## Li2TaNbO6 [R3, rhombohedral], F-for-O substitution (F_{O})
ML-DFT-HSE06 results
remark: further charges may be stable
trap level Et − Ev (+/0): 4.38 eV

## CdZnAs2 [Pca21, orthorhombic], As-on-Zn antisite (As_{Zn})
ML-r2SCAN with HSE06 band edges results
remark: further charges may be stable
trap level Et − Ev (+/0): 0.62 eV